formula	space group	theory	heat of formation [eV atom⁻¹]
monoclinic N2Na2O8PdSb2	P21/c, #14	ML-r2SCAN+rVV10	-1.17
monoclinic RbSrPO4·H2O	Pc, #7	ML-r2SCAN+rVV10	-2.36
monoclinic Al4Hf2Ta3	P21/c, #14	ML-DFT-r2SCAN	-0.39
monoclinic MgMn11Ru4	P2/m, #10	ML-DFT-r2SCAN	-0.07
monoclinic ordered PbZr0.8Ti0.2O3	Cm, #8	ML-r2SCAN+U	-2.75
triclinic Au2BaSeSnTe3	P1, #1	ML-r2SCAN+rVV10	-0.65
apatite-type As3ClO12Sr5	-	ML-DFT-r2SCAN	-2.58
hexagonal Co3N2W	P6/mmm, #191	ML-DFT-r2SCAN	0.04
orthorhombic Cu2ErLa3Mn12	Pmmm, #47	ML-DFT-r2SCAN	-0.01
orthorhombic Al3HgZr3	Cmcm, #63	ML-r2SCAN+rVV10	-0.46
Zr3Sc3B2C2	R3	ML-DFT-r2SCAN	-0.60
orthorhombic CuRuS3Zr	Cmcm, #63	ML-DFT-r2SCAN	-0.95